- MgHfIrAl (F-43m), (331) surface, from the bulk band edges: ML-HSE06 VBM depth below vacuum 3.9 eV